Estimated by a model fitted to DFT

## MgI2(01-11) (P-3m1)/Mg2Sn(110) (Fm-3m)
ML-r2SCAN+rVV10 results
ideal work of separation: 0.29 J m-2

## TaRu(110) (P4/mmm)/Nb3Se4(11-20) (P63/m)
ML-r2SCAN+rVV10 results
ideal work of separation: 2.19 J m-2

## P63/m Nb3S4(10-10) on R-3 NiTiO3(10-11)
ML-r2SCAN+rVV10 results
remark: this method failed a lab check: work of separation
ideal work of separation: 1.35 J m-2

## V3Sn(110) (Pm-3n)/AlGaAs2(100) (P-4m2) [zincblende (110)]
ML-r2SCAN+rVV10 results
remark: this method failed a lab check: work of separation
ideal work of separation: 3.57 J m-2

## ZrAl3(101) (I4/mmm)/Ni2Si(001) (Pnma)
ML-r2SCAN+rVV10 results
ideal work of separation: 3.66 J m-2

## P4/mmm Ba2Nb5O9(001) on Pnma Sb2Se3(100)
ML-r2SCAN+rVV10 results
remark: this method failed a lab check: work of separation
ideal work of separation: 0.79 J m-2

## NiGe(001) (Pnma)/PtGe2(101) (Pnnm)
ML-r2SCAN+rVV10 results
ideal work of separation: 2.05 J m-2

## SmSF(001) (P4/nmm)/LiF(100) (Fm-3m)
ML-r2SCAN+rVV10 results
ideal work of separation: 0.36 J m-2

## Ni2Ge(101) (Pnma)/Sn(110) (I41/amd)
ML-r2SCAN+rVV10 results
ideal work of separation: 2.16 J m-2

## P42/mnm IrO2(100) on Im-3m Na(100)
ML-r2SCAN+rVV10 results
ideal work of separation: 2.55 J m-2

## TiIr3(110) (Pm-3m)/NiB(010) (Cmcm)
ML-r2SCAN+rVV10 results
ideal work of separation: 4.05 J m-2

## Ba2ZnSb2(010) (Ibam)/KAlF4(001) (P4/mbm)
ML-r2SCAN+rVV10 results
ideal work of separation: 0.38 J m-2

## PdF4(110) (Fdd2)/CdCl2(0001) (R-3m)
ML-r2SCAN+rVV10 results
ideal work of separation: 0.23 J m-2

## Fm-3m ScAs(100) on Pm-3n W(100)
ML-r2SCAN+rVV10 results
ideal work of separation: 2.87 J m-2

## Rb2PtC2(10-10) (P-3m1)/HfO2(100) (P42/nmc)
ML-r2SCAN+rVV10 results
ideal work of separation: 0.54 J m-2

## Pd2Si(10-10) (P-62m)/HfTe2(0001) (P-3m1)
ML-r2SCAN+rVV10 results
ideal work of separation: 0.91 J m-2